ML estimates for materials that may not exist:

At the ML-HSE06 + SOC level, the AlxGa1−xSb (x = 0.5)–AlxGa1−xSb (x = 0.1875) heterointerface, pseudomorphic on GaSb(001) (remark: this method failed a lab check) shows a CBM of Al0.1875Ga0.8125Sb relative to Al0.5Ga0.5Sb of -0.25 eV. According to ML-HSE06 + SOC, In0.5Ga0.5As0.25P0.75/GaP on GaAs(001) (remark: this method failed a lab check) has a CBM of GaP relative to In0.5Ga0.5As0.25P0.75 of -0.02 eV. At the ML-HSE06 + SOC level, the Al0.5625Ga0.4375As0.9375P0.0625–GaAs1−xPx (x = 0.3125) heterointerface, pseudomorphic on AlAs0.6875P0.3125(001) (remark: this method failed a lab check) shows a CBM of GaAs0.6875P0.3125 relative to Al0.5625Ga0.4375As0.9375P0.0625 of -0.02 eV. At the ML-HSE06 + SOC level, the CdxMg1−xSe (x = 0.9375)–GaAs0.1875P0.1875Sb0.625 heterointerface, pseudomorphic on ZnSe0.5Te0.5(001) (remark: this method failed a lab check) shows a CBM of GaAs0.1875P0.1875Sb0.625 relative to Cd0.9375Mg0.0625Se of 0.63 eV. According to ML-HSE06 + SOC, the AlxGa1−xAs (x = 0.1875)–GaAs heterointerface, pseudomorphic on InP(110) (remark: this method failed a lab check) has a CBM of GaAs relative to Al0.1875Ga0.8125As of -0.15 eV. According to ML-HSE06 + SOC, the In0.4375Al0.5625As0.875P0.125–InAs1−xPx (x = 0.3125) heterointerface, pseudomorphic on InP(110) (remark: this method failed a lab check) has a CBM of InAs0.6875P0.3125 relative to In0.4375Al0.5625As0.875P0.125 of -0.56 eV. At the ML-HSE06 + SOC level, the CdTe–InxAl1−xAs (x = 0.375) heterointerface, pseudomorphic on CdTe(110) (remark: this method failed a lab check) shows a CBM of In0.375Al0.625As relative to CdTe of -0.74 eV. At the ML-HSE06 + SOC level, In0.875Ga0.125P/CdS0.75Se0.125Te0.125 on In0.8125Al0.1875P(001) (remark: this method failed a lab check) shows a CBM of CdS0.75Se0.125Te0.125 relative to In0.875Ga0.125P of -0.29 eV. At the ML-HSE06 + SOC level, GaAs0.75P0.25/In0.3125Al0.375Ga0.3125As on GaP(001) (remark: this method failed a lab check) shows a CBM of In0.3125Al0.375Ga0.3125As relative to GaAs0.75P0.25 of -0.30 eV. According to ML-HSE06 + SOC, the In0.4375Ga0.5625As0.625P0.375–InxAl1−xP (x = 0.125) heterointerface, pseudomorphic on GaAs(001) (remark: this method failed a lab check) has a CBM of In0.125Al0.875P relative to In0.4375Ga0.5625As0.625P0.375 of -0.04 eV. At the ML-HSE06 + SOC level, the AlAs1−xPx (x = 0.625)–In0.25Ga0.75As0.625Sb0.375 heterointerface, pseudomorphic on GaAs(001) (remark: this method failed a lab check) shows a CBM of In0.25Ga0.75As0.625Sb0.375 relative to AlAs0.375P0.625 of 0.13 eV. At the ML-HSE06 + SOC level, the Al0.0625Ga0.9375As0.375P0.625–AlP1−xSbx (x = 0.5) heterointerface, pseudomorphic on GaAs(001) (remark: this method failed a lab check) shows a CBM of AlP0.5Sb0.5 relative to Al0.0625Ga0.9375As0.375P0.625 of -0.26 eV. According to ML-HSE06 + SOC, In0.25Ga0.75As0.125Sb0.875/InAs0.5Sb0.5 on GaSb(001) (remark: this method failed a lab check) has a CBM of InAs0.5Sb0.5 relative to In0.25Ga0.75As0.125Sb0.875 of -0.38 eV. At the ML-HSE06 + SOC level, the Cd0.0625Mg0.9375Se0.75Te0.25–HgxMg1−xSe (x = 0.3125) heterointerface, pseudomorphic on GaSb(110) (remark: this method failed a lab check) shows a CBM of Hg0.3125Mg0.6875Se relative to Cd0.0625Mg0.9375Se0.75Te0.25 of -0.94 eV. According to ML-HSE06 + SOC, the InxAl1−xP (x = 0.6875)–Ge1−xSnx (x = 0.03125) heterointerface, pseudomorphic on GaAs(001) (remark: this method failed a lab check) has a CBM of Ge0.96875Sn0.03125 relative to In0.6875Al0.3125P of -0.33 eV. According to ML-HSE06 + SOC, In0.125Ga0.875As0.6875P0.3125/In0.4375Ga0.5625As on InP(001) (remark: this method failed a lab check) has a CBM of In0.4375Ga0.5625As relative to In0.125Ga0.875As0.6875P0.3125 of -0.27 eV. At the ML-HSE06 + SOC level, the AlxGa1−xAs (x = 0.375)–In0.375Al0.625As0.1875P0.8125 heterointerface, pseudomorphic on InAs(110) (remark: this method failed a lab check) shows a CBM of In0.375Al0.625As0.1875P0.8125 relative to Al0.375Ga0.625As of 0.34 eV. At the ML-HSE06 + SOC level, the In0.1875Al0.125Ga0.6875As0.5P0.5–In0.125Al0.625Ga0.25P heterointerface, pseudomorphic on InP(001) (remark: this method failed a lab check) shows a CBM of In0.125Al0.625Ga0.25P relative to In0.1875Al0.125Ga0.6875As0.5P0.5 of -0.05 eV. At the ML-HSE06 + SOC level, Si0.78125Ge0.21875/Si0.3125Ge0.6875 on Si(110) (remark: this method failed a lab check) shows a CBM of Si0.3125Ge0.6875 relative to Si0.78125Ge0.21875 of 0.08 eV. At the ML-HSE06 + SOC level, the InxGa1−xSb (x = 0.1875)–AlxGa1−xSb (x = 0.0625) heterointerface, pseudomorphic on GaSb(001) (remark: this method failed a lab check) shows a CBM of Al0.0625Ga0.9375Sb relative to In0.1875Ga0.8125Sb of 0.12 eV. According to ML-HSE06 + SOC, the Ge–Si0.5Ge0.375Sn0.125 heterointerface, pseudomorphic on Ge(110) (remark: this method failed a lab check) has a CBM of Si0.5Ge0.375Sn0.125 relative to Ge of -0.13 eV. According to ML-HSE06 + SOC, In0.75Ga0.25As/GaAs0.5625Sb0.4375 on GaSb(001) (remark: this method failed a lab check) has a CBM of GaAs0.5625Sb0.4375 relative to In0.75Ga0.25As of 0.38 eV. According to ML-HSE06 + SOC, the Si1−xGex (x = 0.65625)–Si1−xGex (x = 0.0625) heterointerface, pseudomorphic on Ge(001) (remark: this method failed a lab check) has a CBM of Si0.9375Ge0.0625 relative to Si0.34375Ge0.65625 of -0.55 eV. According to ML-HSE06 + SOC, the In0.25Al0.125Ga0.625As–In0.375Al0.25Ga0.375As heterointerface, pseudomorphic on InAs(110) (remark: this method failed a lab check) has a CBM of In0.375Al0.25Ga0.375As relative to In0.25Al0.125Ga0.625As of 0.14 eV.